Mo1 O6 Si1 Sn1 (P3̄1c) by ML-r²SCAN+U (remark: without LO-TO splitting) → top zone-centre optical mode 813 cm-1
In2 Mg2 S5 (P3m1), C_In center, optimal growth conditions for forming the defect by ML-r²SCAN+rVV10 with HSE06 band edges (remark: further charges may be stable) → defect formation energy with EF halfway between the VBM and CBM 2.14 eV
Al-Ba-O-N glass (cation ratio Al:Ba = 70:30, N/(N+O) = 0.22) by ML-r²SCAN+rVV10 (remark: a learned potential made the glass) → ΔEf -2.77 eV atom⁻¹
Fe2 N2 Y1 (Fddd) by ML-r²SCAN → plasma frequency 1.86 eV